Estimated by a model fitted to DFT

Task: estimate the estimated HSE06 result for Mg on Hf's site next to interstitial Ni in monoclinic HfO2 in P21/c (remark: shallow levels aren't counted).
Answer: transition level above valence band (+2/+1) 0.21 eV

Q: What does ML-estimated HSE06 give for substitutional antimony on the gallium site complexed with an interstitial vanadium atom in alpha-GaN (remark: shallow levels aren't counted)?
A: The transition level above valence band (+5/+4) is 0.57 eV.